# Machine-learning estimates for known or invented materials (not first-principles results)

When a neutral cesium vacancy defect (Vac_{Cs}) in monoclinic SnAuCsTe3 (C2/m) (Cs-rich) is calculated with ML-r2SCAN, the ΔEf is 3.4 eV.
We ran ML-r2SCAN+rVV10 with HSE06 band edges on the BaZnO2(10-10) [P3121]/ScGaSb2(100) [P-4m2] [zincblende (110)] heterojunction and found that its ΔEv (film relative to the substrate) is -2.5 eV.
When orthorhombic CuYO3 (Pmmn) is calculated with ML-r2SCAN+U (remark: without LO-TO splitting), the ω_max(Γ) is 691 cm⁻¹.
We ran ML-RPBE on the tetragonal Bi2AuY (101) surface (I4/mmm) and found that its RPBE-calculated hydrogen adsorption energy ΔE_H* is 0.1 eV.
We ran ML-r2SCAN+rVV10 on Sc2Te3 (Fdd2) and found that its estimated band gap is 0.4 eV.
When monoclinic Co2Sr3O6 (C2/c) is calculated with ML-r2SCAN+U, the effective hole mass is 5 mₑ.
When KTaO3/PbZr0.5Ge0.5O3, strained to Ba0.5Sr0.5TiO3 (001) is calculated with an ML model of a dielectric-dependent hybrid+SOC (remark: this method failed a lab check), the ΔEv (first layer relative to the second layer) is -1.0 eV.
When the Cu3Au(111)/single-layer WSSe (Se side down) junction is calculated with ML-r2SCAN+rVV10, the energy per unit area to separate the interface into unrelaxed slabs is 0.6 J/m^2.